Estimates for ideal, clean interfaces

orthorhombic Sr2Sn(001) covered by monoclinic TaAs2(20-1)
functional: ML-estimated r2SCAN+rVV10
remark: this method failed a lab check: work of separation
work of separation: 1.59 J/m²

Pm-3m NdCd(100) on I41/amd HfSiO4(101)
functional: ML-estimated r2SCAN+rVV10
remark: this method failed a lab check: work of separation
work of separation: 2.07 J/m²

cubic ZrRh3(111) covered by bcc Ta(110)
functional: ML-estimated r2SCAN+rVV10
work of separation: 5.22 J/m²

body-centered tetragonal In(110) covered by tetragonal Sn(101)
functional: ML-estimated r2SCAN+rVV10
work of separation: 0.99 J/m²

Fm-3m Rh(110) on P4/mmm FePt(001)
functional: ML-estimated r2SCAN+rVV10
work of separation: 4.51 J/m²

anti-ThCr2Si2-type Gd2BiO2(101) covered by cubic NiMnSb(111)
functional: ML-estimated r2SCAN+rVV10
work of separation: 2.12 J/m²

rhombohedral Bi2Te3(0001) covered by fcc Ac(111)
functional: ML-estimated r2SCAN+rVV10
remark: this method failed a lab check: work of separation
work of separation: 1.27 J/m²

Pnnm PtGe2(101) on F-43m ScNiBi(110)
functional: ML-estimated r2SCAN+rVV10
remark: this method failed a lab check: work of separation
work of separation: 1.93 J/m²

B2 HoMg(110) covered by cubic RuAl(100)
functional: ML-estimated r2SCAN+rVV10
work of separation: 4.3 J/m²

MoSi2-type TaNi2(001) covered by cubic ZrRu(100)
functional: ML-estimated r2SCAN+rVV10
work of separation: 5.58 J/m²

tetragonal Ti4O5(100) covered by orthorhombic IrSi(101)
functional: ML-estimated r2SCAN+rVV10
work of separation: 2.98 J/m²

hexagonal Si3N4(11-20) covered by bcc Ta(110)
functional: ML-estimated r2SCAN+rVV10
remark: this method failed a lab check: work of separation
work of separation: 3.52 J/m²

tetragonal AgGaS2(101) covered by cubic SrTl(110)
functional: ML-estimated r2SCAN+rVV10
remark: this method failed a lab check: work of separation
work of separation: 1.44 J/m²

Zn(0001)/ilmenite-structured ZnTiO3(10−14)
functional: ML-estimated r2SCAN+rVV10
remark: this method failed a lab check: a work of adhesion's change between two substrates
work of separation: 0.63 J/m²

cubic ScPd3(111) covered by cubic YMg(111)
functional: ML-estimated r2SCAN+rVV10
work of separation: 3.01 J/m²

Fm-3m LiBr(100) on P-3m1 SnS2(0001)
functional: ML-estimated r2SCAN+rVV10
work of separation: 0.17 J/m²

tetragonal Nb4O5(100) covered by cubic Co2MnSi(110)
functional: ML-estimated r2SCAN+rVV10
work of separation: 3.12 J/m²

hexagonal Cd(0001) covered by hexagonal Ta2GaC(0001)
functional: ML-estimated r2SCAN+rVV10
work of separation: 3.38 J/m²

Ce(001)/TiO2(110) (rutile type)
functional: ML-estimated r2SCAN+rVV10
remark: this method failed a lab check: a work of adhesion's change between two substrates
work of separation: 2.82 J/m²

hexagonal Ta3AlC2(0001) covered by CsCl-type HoHg(111)
functional: ML-estimated r2SCAN+rVV10
work of separation: 3.36 J/m²

P63/mmc Zr(0001) on P6/mmm LaGa2(10-12)
functional: ML-estimated r2SCAN+rVV10
work of separation: 2.61 J/m²

trigonal Nd2O2S(0001) covered by trigonal Zr5Te6(10-10)
functional: ML-estimated r2SCAN+rVV10
remark: this method failed a lab check: work of separation
work of separation: 0.82 J/m²

R-3m PtCoO2(11-20) on Pmn21 WTe2(001)
functional: ML-estimated r2SCAN+rVV10
work of separation: 0.97 J/m²

orthorhombic SiS2(010) covered by tetragonal Hf5Te4(110)
functional: ML-estimated r2SCAN+rVV10
remark: this method failed a lab check: work of separation
work of separation: 0.37 J/m²

Fe(110) on RuB2(210) (ruthenium diboride structure)
functional: ML-estimated r2SCAN+rVV10
remark: this method has passed no lab check, and failed one on pairs that react
work of separation: 3.85 J/m²

rhombohedral MgPdF6(11-20) covered by monoclinic ZrO2(110)
functional: ML-estimated r2SCAN+rVV10
work of separation: 1.31 J/m²

cubic TiW(100) [bcc (100)] covered by tetragonal Nb5Se4(100)
functional: ML-estimated r2SCAN+rVV10
work of separation: 2.22 J/m²

spinel Co3O4(100) covered by cubic BaSnO3(100)
functional: ML-estimated r2SCAN+rVV10
work of separation: 2.24 J/m²

trigonal La2O2S(0001) covered by orthorhombic Ag3Sn(100)
functional: ML-estimated r2SCAN+rVV10
remark: this method failed a lab check: work of separation
work of separation: 0.6 J/m²

orthorhombic Ca3SiO(001) covered by CrB-type TaB(010)
functional: ML-estimated r2SCAN+rVV10
remark: this method failed a lab check: work of separation
work of separation: 1.6 J/m²

cubic PbTe(110) covered by tetragonal CdZnTe2(112) [zincblende (110)]
functional: ML-estimated r2SCAN+rVV10
work of separation: 0.67 J/m²

monoclinic Nb6C5(11-1) covered by cubic NiMnSb(111)
functional: ML-estimated r2SCAN+rVV10
work of separation: 3.5 J/m²